These calculated values have been blurred a little, so none is exact

3C-carborundum, carbon–boron complex (C$_{\mathrm{Si}}$–B$_{\mathrm{Si}}$) by approximate HSE06 → binding energy for B$_{\mathrm{Si}}^{0}$ + C$_{\mathrm{Si}}^{0}$ → (B$_{\mathrm{Si}}$–C$_{\mathrm{Si}}$)$^{0}$ (positive if bound) 0.49 eV
cubic indium sesquioxide, vacancy–silicon complex (V$_{\mathrm{In}}$–Si$_{\mathrm{In}}$) by approximate HSE06 → binding energy for Si$_{\mathrm{In}}^{1+}$ + V$_{\mathrm{In}}^{3-}$ → (Si$_{\mathrm{In}}$–V$_{\mathrm{In}}$)$^{2-}$ (positive if bound) 2.17 eV
monoclinic hafnium dioxide, yttrium–niobium complex (Y$_{\mathrm{Hf}}$–Nb$_{\mathrm{Hf}}$) by approximate HSE06 → binding energy for Nb$_{\mathrm{Hf}}^{0}$ + Y$_{\mathrm{Hf}}^{1-}$ → (Nb$_{\mathrm{Hf}}$–Y$_{\mathrm{Hf}}$)$^{1-}$ (positive if bound) 0.18 eV
carbon (Fd-3m), tin–magnesium complex (Sn$_{\mathrm{C}}$–Mg$_{\mathrm{C}}$) by approximate HSE06 → binding energy for Mg$_{\mathrm{C}}^{1+}$ + Sn$_{\mathrm{C}}^{0}$ → (Mg$_{\mathrm{C}}$–Sn$_{\mathrm{C}}$)$^{1+}$ (positive if bound) 4.88 eV
alpha-quartz SiO2 (P3221), Ge on Si's site next to N on O's site by approximate HSE06 → binding energy for Ge$_{\mathrm{Si}}^{0}$ + N$_{\mathrm{O}}^{1-}$ → (Ge$_{\mathrm{Si}}$–N$_{\mathrm{O}}$)$^{1-}$ (positive if bound) 0.5 eV
β-trisilicon tetranitride, phosphorus–oxygen complex (P$_{\mathrm{Si}}$–O$_{\mathrm{N}}$) by approximate HSE06 (remark: some electrons of O_N–P_Si(-4) may be the host's own; O_N–P_Si(-4) may not be converged; the host may rearrange around O_N(-1); some electrons of P_Si(-3) may be the host's own) → binding energy for O$_{\mathrm{N}}^{1-}$ + P$_{\mathrm{Si}}^{3-}$ → (O$_{\mathrm{N}}$–P$_{\mathrm{Si}}$)$^{4-}$ (positive if bound) 0.76 eV
hexagonal lanthanum(III) oxide (P-3m1), vacancy–aluminum complex (V$_{\mathrm{O}}$–Al$_{\mathrm{La}}$) by approximate HSE06 → binding energy for neutral pair from neutral constituents (positive if bound) 0.2 eV
β-Ga2O3 (C2/m), Hf on Ga's site next to In on Ga's site by approximate HSE06 → binding energy for neutral pair from neutral constituents (positive if bound) 0.44 eV
zinc-blende SiGe (F-43m), fluorine–phosphorus complex (F$_{\mathrm{i}}$–P$_{\mathrm{Si}}$), chemically ordered alloy by approximate HSE06 (remark: P_Si–F_i(+2) can rearrange into a lower defect; P_Si(+1) can rearrange into a lower defect; F_i(+1) can rearrange into a lower defect; F_i can rearrange into a lower defect) → binding energy for P$_{\mathrm{Si}}^{1+}$ + F$_{\mathrm{i}}^{1+}$ → (P$_{\mathrm{Si}}$–F$_{\mathrm{i}}$)$^{2+}$ (positive if bound) 0 eV
fluorite calcium difluoride, vacancy–lanthanum complex (V$_{\mathrm{Ca}}$–La$_{\mathrm{Ca}}$) by approximate HSE06 → binding energy for La$_{\mathrm{Ca}}^{1+}$ + V$_{\mathrm{Ca}}^{2-}$ → (La$_{\mathrm{Ca}}$–V$_{\mathrm{Ca}}$)$^{1-}$ (positive if bound) 1.2 eV
zinc(II) oxide, zinc–silver complex (Zn$_{\mathrm{i}}$–Ag$_{\mathrm{Zn}}$) by approximate HSE06 → binding energy for neutral pair from neutral constituents (positive if bound) 3.81 eV
zircon (ZrSiO$_4$), hydrogen–vacancy complex (H$_{\mathrm{i}}$–V$_{\mathrm{Si}}$) by approximate HSE06 (remark: the host may rearrange around v_Si–H_i(0); v_Si(0) can rearrange into a lower defect; the host may rearrange around v_Si(0); v_Si can rearrange into a lower defect) → binding energy for neutral pair from neutral constituents (positive if bound) 5.92 eV
zircon-type hafnium orthosilicate, nitrogen–aluminum complex (N$_{\mathrm{O}}$–Al$_{\mathrm{Si}}$) by approximate HSE06 → binding energy for Al$_{\mathrm{Si}}^{1-}$ + N$_{\mathrm{O}}^{4+}$ → (Al$_{\mathrm{Si}}$–N$_{\mathrm{O}}$)$^{3+}$ (positive if bound) 3.89 eV
hafnium zirconate (Pc), titanium–lanthanum complex (Ti$_{\mathrm{Hf}}$–La$_{\mathrm{Zr}}$), chemically ordered alloy by approximate HSE06 → binding energy for E$_F$ at the CBM (positive if bound) -0.35 eV
corundum (aluminium oxide), chlorine–carbon complex (Cl$_{\mathrm{O}}$–C$_{\mathrm{O}}$) by approximate HSE06 → binding energy for C$_{\mathrm{O}}^{1-}$ + Cl$_{\mathrm{O}}^{1+}$ → (C$_{\mathrm{O}}$–Cl$_{\mathrm{O}}$)$^{0}$ (positive if bound) 0.82 eV
tungstenite (tungsten disulphide) (P6$_3$/mmc), hydrogen–vacancy complex (H$_{\mathrm{i}}$–V$_{\mathrm{W}}$) by approximate HSE06 (remark: v_W(-3) may not be converged) → binding energy for E$_F$ at the CBM (positive if bound) 2.24 eV
wurtzite GaN (P63mc), P on N's site next to Si on Ga's site by approximate HSE06 → binding energy for neutral pair from neutral constituents (positive if bound) 0.58 eV
germanium, antimony–boron complex (Sb$_{\mathrm{Ge}}$–B$_{\mathrm{Ge}}$) by approximate HSE06 → binding energy for neutral pair from neutral constituents (positive if bound) 1.73 eV